Surrogate-model predictions

At the estimated HSE06 level, Sc on Hf's site next to Sn on Hf's site in HfO2 (space group Pca21) (remark: shallow levels aren't counted) shows a (-/3-) defect level above the top of the valence band of 4.77 eV.